CdGaAsSe (P4mm), (103) surface
functional: ML-r2SCAN+rVV10
surface formation energy: 0.61 J/m^2

Bi₃Al₃Mo₂Se₁₃(11-20) surface (P312)
functional: ML-r2SCAN+rVV10
surface formation energy: 0.74 J/m^2

La2MgVO6 (P21/c), (10-2) surface
functional: ML-r2SCAN
surface formation energy: 1.27 J/m^2

RbAgCdTe₂(112) surface (I-4m2)
functional: ML-r2SCAN+rVV10
surface formation energy: 0.37 J/m^2